A fitted model's guesses for possibly hypothetical materials (not simulated directly)

With ML-r2SCAN+U, we obtain for CeMnO₃ [Cmcm] a splitting between the top valence band and the next same-spin band of 0.05 eV.
Calculations on CoF₃ (cobalt trifluoride) [Pnma] with ML-r²SCAN yield a splitting between the top valence band and the next same-spin band of 0.00 eV.
Calculations on CaMgNi(PO4)2 [P-1] with ML-r2SCAN+U yield a splitting between the top valence band and the next same-spin band of 0.01 eV.
Calculations on KMnHAs₃O₁₀ [P-1] with ML-r2SCAN+U yield a splitting between the top valence band and the next same-spin band of 0.63 eV.
With ML-r2SCAN+U, we obtain for Fe₃V₂W(AsO₄)₆ [R3] a splitting between the top valence band and the next same-spin band of 0.01 eV.
With ML-r2SCAN+U, we obtain for Ca₂NpMoO₆ [P2₁/c] a splitting between the top valence band and the next same-spin band of 0.01 eV.
With ML-r²SCAN, we obtain for HfCu₂As₂W₂S₁₇ [C2/m] a splitting between the top valence band and the next same-spin band of 0.01 eV.
With ML-r2SCAN+U, we obtain for Co₂Te₃O₈ [Pmn2₁] a splitting between the top valence band and the next same-spin band of 0.01 eV.
Calculations on MgNi₂(AsO₄)₂ [P1] with ML-r2SCAN+U yield a splitting between the top valence band and the next same-spin band of 0.05 eV.
With ML-r²SCAN, we obtain for CuSnP₂O₇ [C2/c] a splitting between the top valence band and the next same-spin band of 0.01 eV.
Calculations on Cs₂Co₂UO₆ [P2₁/m] with ML-r2SCAN+U yield a splitting between the top valence band and the next same-spin band of 0.05 eV.
With ML-r2SCAN+rVV10, we obtain for Cs₂ReI₆ [P2₁/c] a splitting between the top valence band and the next same-spin band of 0.00 eV.
Calculations on CuPdSi₂O₇ [C2/c] with ML-r²SCAN yield a splitting between the top valence band and the next same-spin band of 0.01 eV.
Calculations on CaCrVO₄ [Imma] with ML-r2SCAN+U yield a splitting between the top valence band and the next same-spin band of 0.05 eV.
With ML-r2SCAN+U, we obtain for MnInNa₃ [Ama2] a splitting between the top valence band and the next same-spin band of 0.03 eV.
Calculations on NiVO₃ [Cmcm] with ML-r²SCAN yield a splitting between the top valence band and the next same-spin band of 0.01 eV.
With ML-r2SCAN+U, we obtain for KV(SO₄)₂ [R-3] a splitting between the top valence band and the next same-spin band of 0.07 eV.
With ML-r2SCAN+U, we obtain for NaCuO₂ (sodium cuprate(III)) [C2/m] a splitting between the top valence band and the next same-spin band of 0.45 eV.
With ML-r2SCAN+U+rVV10, we obtain for RbK₂PuO₅ [Immm] a splitting between the top valence band and the next same-spin band of 0.04 eV.
With ML-r2SCAN+U, we obtain for BaCa3Ir6Pb2F24 [C2/c] a splitting between the top valence band and the next same-spin band of 0.00 eV.
Calculations on Ca₆FeAs₅ [P6₃/mcm] with ML-r²SCAN yield a splitting between the top valence band and the next same-spin band of 0.01 eV.
With ML-r2SCAN+U+rVV10, we obtain for AgCdCrCl₆ [P312] a splitting between the top valence band and the next same-spin band of 0.02 eV.
With ML-r2SCAN+U, we obtain for Ba₃MnTa₂O₉ (barium manganese tantalate) [P-3m1] a splitting between the top valence band and the next same-spin band of 0.01 eV.
With ML-r2SCAN+U, we obtain for SrCoVO(PO4)2 [Pnma] a splitting between the top valence band and the next same-spin band of 0.00 eV.
With ML-r2SCAN+U, we obtain for ZnMnO3 [P-1] a splitting between the top valence band and the next same-spin band of 0.09 eV.
Calculations on Mn₃In(PO₄)₄ [Pm] with ML-r2SCAN+U yield a splitting between the top valence band and the next same-spin band of 0.31 eV.
With ML-r2SCAN+rVV10, we obtain for Ba₈H₈EuNO₉ [P-1] a splitting between the top valence band and the next same-spin band of 0.01 eV.
With ML-r2SCAN+U, we obtain for Ca₄NiMoO₈ [C2/m] a splitting between the top valence band and the next same-spin band of 0.08 eV.
Calculations on Ca₂Eu(PO₄)₂ [R-3m] with ML-r²SCAN yield a splitting between the top valence band and the next same-spin band of 0.00 eV.
With ML-r²SCAN, we obtain for NaBa₃RuO₆ [R-3c] a splitting between the top valence band and the next same-spin band of 0.00 eV.
Calculations on BaHgMnWO₆ [F-43m] with ML-r2SCAN+U yield a splitting between the top valence band and the next same-spin band of 0.00 eV.
With ML-r²SCAN, we obtain for AuOsCl6 [P42/m] a splitting between the top valence band and the next same-spin band of 0.01 eV.